Rough figures, taken from calculations and perturbed at random.

Note on a Zn-site vacancy (V_{Zn}) in ZnTe: (0/1-) thermodynamic transition level below the conduction band edge with approximate HSE06 is 1.7 eV.
For diffusion of Ta-site Nb via Ta vacancies in Ta (Im3̄m, No. 229, bcc), the solute-vacancy binding energy (positive when binding is favorable) expected from approximate r²SCAN is 0.0 eV.
System: a N–Hf defect pair (N_{O}–Hf_{Ge}) in alpha-quartz GeO₂ (P3₁21, No. 152); functional: approximate HSE06; pairing energy (Hf_{Ge}⁰ + N_{O}⁰ → (Hf_{Ge}-N_{O})⁰, positive means attraction): -0.67 eV.
Applied to O as an interstitial at the interface of Si0.5Ge0.5 on Si(001) (1.69×10¹⁴ per cm²) (remark: the alloy is an ordered stand-in), approximate HSE06 gives the segregation energy relative to bulk silicon as -0.1 eV.
The metastable (3-/4-) thermodynamic transition level below the conduction band edge that approximate HSE06 assigns to Sr on Hf's site next to Ta on Hf's site in HfZrO4 (Pc, an ordered alloy) is -0.13 eV.
Checked the approximate r²SCAN energy of segregation to the interface from within GaAs for O in place of As at the interface of Al0.25Ga0.75As on GaAs(001) (0.78×10¹⁴ per cm²) and got -0.49 eV.
Turning to arsenic occupying the nitrogen site at the boundary between the AlN layer and the underlying GaN(0001) (incorporated dose: 2.85x10^14 at/cm2), the approximate HSE06 energy of segregation to the interface from within GaN amounts to -0.05 eV.
The approximate HSE06 result for the metastable (1-/2-) thermodynamic transition level above the valence band edge of a vacancy–Ti defect pair (V_{Ga}–Ti_{Ga}) in β-Ga₂O₃ is 1.9 eV.
We consider a Ti–Si defect pair (Ti_{Hf}–Si_{Hf}) in monoclinic HfO₂ (P2₁/c, No. 14), for which the approximate PBE0 (1+/0) thermodynamic transition level above the valence band edge is about 1.2 eV.
Approximate r²SCAN+rVV10 with HSE06 band edges puts the Ec − EF at the interface for a Zr(101̄0)/LiCl(100) Schottky contact (remark: this method failed a lab check: a barrier's change between two metals on one substrate) at 2.4 eV.
As for diffusion of Mg-site Sc via Mg vacancies in MgO (q = -1), the highest solute-jump saddle-point energy Esp with approximate HSE06 comes out at about 2.7 eV.
For the upper bound for the barrier height of long-range 3-D migration for Hf migration by the interstitial mechanism in ZnO (P63mc, wurtzite, charge +4), the approximate r²SCAN value is about 1.9 eV.
If approximate HSE06 is used for Cu as an interstitial at the interface of In0.25Ga0.75N on GaN(0001) (2.85×10¹⁴ per cm²), the resulting energy of segregation to the interface from within In₀.₂₅Ga₀.₇₅N is about 0.11 eV.
Using approximate HSE06, we find that the (2+/0) thermodynamic transition level below the conduction band edge for a H–O defect pair (Hᵢ–O_{As}) in GaAs is about 0.09 eV.
Based on approximate r²SCAN, the segregation energy relative to bulk silicon for the Si₀.₅Ge₀.₅/Si(110) heterostructure with an interfacial Ge or Si atom replaced by Te (incorporated dose: 1.19x10^14 at/cm2) (remark: the alloy is an ordered stand-in) is estimated at about -0.03 eV.
Based on approximate HSE06, the barrier to migration in the [0 1 0] direction for Ti migration by the interstitial mechanism in YF3 (Pnma, orthorhombic, charge +2, unpaired electrons: 2) is estimated at 1.08 eV.
